To the reader: each result here is what a machine-learned model estimates the named functional would give, not a calculation or measurement. Some random noise has been added.

The estimated HSE06 result for the binding energy of the first-neighbour pair formed by an extra C atom between lattice sites and the Zn interstitial in germanium (remark: all defects neutral) is 1.50 eV.
Within estimated HSE06, the complex binding energy (sum of the two neutral formation energies minus that of the neutral pair) for the nearest-neighbour pair of the Nb_i defect and the Br-on-Si substitution in SiGe comes to 1.6 eV.
For the stepwise interstitial binding energy of Si containing one Ru atom in an interstitial position attached to a complex of one vacancy and four Mg on adjoining lattice sites (remark: all defects neutral), estimated HSE06 yields 2.59 eV.
Question: For an interstitial Sc atom adjacent to a single Be atom replacing Si in SiGe, ordered as zinc blende (the real alloy is random), what is the binding energy (energy released when two neutral defects form a neutral pair) in estimated HSE06? Answer: 2.6 eV.
The estimated HSE06 result for the binding energy (separated minus paired, all defects neutral) of the nearest-neighbour configuration of one As atom in place of a host Ge atom and As occupying one Ge site in germanium is about 0.18 eV.
The estimated HSE06 functional places the neutral-interstitial binding energy for a single Ag interstitial trapped by a single PV defect in Ge at 3.8 eV.
Entry for Au substituting for Ge immediately neighbouring Bi on a host lattice site in germanium: estimated HSE06 association energy (energy released on pairing, with all species neutral) = about 1.3 eV.
For reference, the estimated HSE06 neutral binding energy (referenced to the two isolated neutral defects, positive if pairing is favoured) for Ta at an interstitial site immediately neighbouring the Ni-on-Si substitution in SiGe, ordered as zinc blende (the real alloy is random) is 2.23 eV.
The table lists the estimated HSE06 binding energy (drop in energy from two distant neutral defects to one neutral pair) for the nearest-neighbour pair of the Co-on-Ge substitution and one Pd atom in place of a host Si atom in SiGe, ordered as zinc blende (the real alloy is random) as 0.5 eV.
Applied to germanium with Ti at an interstitial site sitting right next to one vanadium atom in an interstitial position, estimated HSE06 gives the pair dissociation energy (energy needed to split the neutral pair into isolated neutral defects) as 1.5 eV.
